Estimates, from a fitted model

Columns: ML-estimated forbidden gap [eV]; ML-estimated Debye characteristic temperature [K]
FeCa2Ge2S6O is 2.38, 299
cesium potassium fluoride (Cs0.1K0.9F) is 10.26, 301
TiCa2ZnO6 is 3.26, 526
MnMg2O2Cl2 is 4.79, 434
KBi0.15La0.85GeS4 (P21, no. 4) is 2.81, 219
SnP8S6 is 2.11, 227
zinc cadmium sulfide (Zn0.99Cd0.01S) is 3.63, 339
Be1.9Mg0.1PN3 (Cmc21) is 6.01, 1133
Bi2Te1.14Se1.86 is 0.24, 174
Bi1.92Y0.08S2O is 0.98, 202
lanthanum tantalum vanadium oxide (LaTa0.75V0.25O4) is 3.64, 378
CdSrTeO5 is 3.49, 373
hafnium sodium lead selenide (HfNa2PbSe4) is 1.43, 201
Ba2TiO2Ni2Se2 is 0.84, 255
Cd9B2C4Cl8 is 2.83, 188
Li5SnP3 is 1.44, 445